Surrogate-model predictions

| Formula | Space group | Case | Method | Result |
|---|---|---|---|---|
| HfO2 | Pca21 | Al on Hf's site next to interstitial Na | ML-predicted HSE06 | binding energy (positive if they attract) (Al_Hf(-1) + Na_i(+1) → Al_Hf–Na_i(0)) 0.9 eV |
| C-type Y2O3 | - | silicon at the yttrium position neighboring carbon at the oxygen position | ML-predicted HSE06 | binding energy (positive if they attract) (between neutral defects) 3.71 eV |
| corundum (Al2O3) | - | phosphorus at the oxygen position neighboring chlorine at the oxygen position | ML-estimated HSE06 | binding energy (positive if they attract) (Cl_O(-1) + P_O(-1) → Cl_O–P_O(-2)) 0.52 eV |
| rhombohedral AlLaO3 | R-3c | hydrogen in an interstitial position neighboring potassium at the lanthanum position | ML-estimated HSE06 | binding energy (positive if they attract) (Fermi level at the conduction band's bottom) -0.13 eV |
| HfZrO4 | Pc | Ca on Hf's site next to La on Hf's site, an ordered alloy | surrogate HSE06 | binding energy (positive if they attract) (Fermi level at the host's own trapped hole's level) 0.64 eV |
| wurtzite GaN | P63mc | beryllium in an interstitial position neighboring oxygen at the nitrogen position | estimated HSE06 | binding energy (positive if they attract) (O_N(+1) + Be_i(+2) → O_N–Be_i(+3)) -1.23 eV |
| diamond-cubic Ge | Fd-3m | Be on Ge's site next to Sn on Ge's site | ML-estimated HSE06 | binding energy (positive if they attract) (Be_Ge(-2) + Sn_Ge(0) → Be_Ge–Sn_Ge(-2)) 0.01 eV |
| anatase TiO2 | - | tellurium at the oxygen position neighboring silicon at the titanium position | estimated HSE06 | binding energy (positive if they attract) (Si_Ti(0) + Te_O(+8) → Si_Ti–Te_O(+8)) 1.04 eV |
| ZnGaInO4 | P2/m | hafnium at the indium position neighboring beryllium at the gallium position, an ordered alloy | ML-estimated HSE06 | binding energy (positive if they attract) (Fermi level at the valence band's top) -0.11 eV |
| β-Ga2O3 | - | molybdenum at the gallium position neighboring molybdenum at the gallium position | ML-predicted HSE06 | binding energy (positive if they attract) (Mo_Ga(+1) + Mo_Ga(+1) → Mo_Ga–Mo_Ga(+2)) -0.3 eV |
| Si-I | - | hydrogen in an interstitial position neighboring tungsten on a lattice site | ML-estimated HSE06 | binding energy (positive if they attract) (W_Si(0) + H_i(+1) → W_Si–H_i(+1)) 1.72 eV |
| molybdenite (MoS2) | P63/mmc | tungsten at the molybdenum position neighboring chlorine at the sulfur position | estimated HSE06 | binding energy (positive if they attract) (between neutral defects) 0.06 eV |
| cubic In2O3 | - | beryllium in an interstitial position neighboring boron at the indium position | surrogate HSE06 | binding energy (positive if they attract) (Fermi level at the host's own trapped hole's level) 0.59 eV |
| zinc-blende GaAs | F-43m | Cu on Ga's site next to interstitial F | ML-estimated HSE06 | binding energy (positive if they attract) (between neutral defects) 0.73 eV |
| β-Si3N4 | - | nitrogen-site vacancy neighboring lanthanum at the silicon position | estimated HSE06 | binding energy (positive if they attract) (La_Si(-1) + v_N(0) → La_Si–v_N(-1)) 2.74 eV |
| 2H-AlN | - | indium at the aluminum position neighboring barium at the aluminum position | surrogate HSE06 | binding energy (positive if they attract) (Ba_Al(-1) + In_Al(0) → Ba_Al–In_Al(-1)) -0.07 eV |